Machine-learning estimates, not calculations

Q: What does ML-r2SCAN+rVV10 give for R-3m RbSmS2(10-14) on F-43m ErNiSb(110)?
A: The work of separation is 1 J/m².

Task: estimate the ML-r2SCAN+rVV10 result for cubic Cu<sub>2</sub>O(110) covered by orthorhombic YGe(010) (remark: this method failed a lab check: work of separation).
Answer: work of separation 2.6 J/m²

Q: What does ML-r2SCAN+rVV10 give for trigonal HfTe<sub>2</sub>(0001) covered by TiSi<sub>2</sub>(001) (Cmcm)?
A: The work of separation is 0.5 J/m².

Task: estimate the ML-r2SCAN+rVV10 result for Sc(0001) on top of polar orthorhombic hafnia-structured HfO<sub>2</sub>(100) (remark: this method failed a lab check: a work of adhesion's change between two substrates).
Answer: work of separation 2.4 J/m²

Task: estimate the ML-r2SCAN+rVV10 result for cubic BAs(110) covered by cubic Mo<sub>3</sub>Si(110) (remark: this method failed a lab check: work of separation).
Answer: work of separation 3.3 J/m²

Task: estimate the ML-r2SCAN+rVV10 result for Ta(110) on top of NbN(110) (remark: this method has passed no lab check, and failed one on pairs that react).
Answer: work of separation 4.2 J/m²

Task: estimate the ML-r2SCAN+rVV10 result for Ti(0001) on top of SnO<sub>2</sub>(101) (remark: this method failed a lab check: a work of adhesion's change between two substrates).
Answer: work of separation 7.1 J/m²

Task: estimate the ML-r2SCAN+rVV10 result for orthorhombic CoGe<sub>2</sub>(110) covered by tetragonal Ta<sub>2</sub>B(001).
Answer: work of separation 4.9 J/m²

Task: estimate the ML-r2SCAN+rVV10 result for F-43m AlSb(110) on Pm-3m RbCaF3(110).
Answer: work of separation 1.1 J/m²

Task: estimate the ML-r2SCAN+rVV10 result for Hf(0001) on top of MgTiO<sub>3</sub>(10−14) (remark: this method failed a lab check: a work of adhesion's change between two substrates).
Answer: work of separation 2.2 J/m²

Task: estimate the ML-r2SCAN+rVV10 result for tetragonal HgCdTe<sub>2</sub>(100) [zincblende (110)] covered by cubic YAg(110) (remark: this method failed a lab check: work of separation).
Answer: work of separation 1.8 J/m²

Task: estimate the ML-r2SCAN+rVV10 result for cubic LaNi<sub>2</sub>(100) covered by orthorhombic HfSi(210).
Answer: work of separation 3 J/m²

Task: estimate the ML-r2SCAN+rVV10 result for tetragonal MoSi<sub>2</sub>(001) covered by cubic Cu(110).
Answer: work of separation 3.2 J/m²

Q: What does ML-r2SCAN+rVV10 give for Cmcm NiB(110) on Pnma ZrPtGe(001)?
A: The work of separation is 3.5 J/m².

Q: What does ML-r2SCAN+rVV10 give for P4/mmm TiAl(110) on P42/nmc ZrO2(001) (remark: this method failed a lab check: work of separation)?
A: The work of separation is 1.7 J/m².

Task: estimate the ML-r2SCAN+rVV10 result for tetragonal ThCl<sub>4</sub>(001) covered by tetragonal Mo<sub>2</sub>N(001) (remark: this method failed a lab check: work of separation).
Answer: work of separation 1 J/m²

Task: estimate the ML-r2SCAN+rVV10 result for orthorhombic SiB<sub>3</sub>(010) covered by orthorhombic LaLuO<sub>3</sub>(001).
Answer: work of separation 1.7 J/m²

Task: estimate the ML-r2SCAN+rVV10 result for tetragonal MgF<sub>2</sub>(110) covered by rhombohedral NaRhO<sub>2</sub>(10-14).
Answer: work of separation 0.9 J/m²

Q: What does ML-r2SCAN+rVV10 give for cubic Ge(110) covered by hexagonal CdBr<sub>2</sub>(0001)?
A: The work of separation is 0.2 J/m².

Task: estimate the ML-r2SCAN+rVV10 result for P-3m1 ZrTe2(0001) on P63/mmc WS2(0001) (remark: this method failed a lab check: work of separation).
Answer: work of separation 0.3 J/m²

Q: What does ML-r2SCAN+rVV10 give for cubic SrTl(111) covered by tetragonal Hf<sub>3</sub>Si<sub>2</sub>(110)?
A: The work of separation is 2.4 J/m².

Q: What does ML-r2SCAN+rVV10 give for hexagonal Pt<sub>2</sub>B(10-10) covered by monoclinic Ni<sub>3</sub>Sn<sub>4</sub>(100)?
A: The work of separation is 2.9 J/m².

Q: What does ML-r2SCAN+rVV10 give for cubic CaSe(100) covered by cubic Pd<sub>13</sub>Te<sub>3</sub>(100) (remark: this method failed a lab check: work of separation)?
A: The work of separation is 1.3 J/m².

Q: What does ML-r2SCAN+rVV10 give for an Ag4SiO4 (101)/Ag2BaSnSe4 (010) stack?
A: The work of separation is 1 J/m².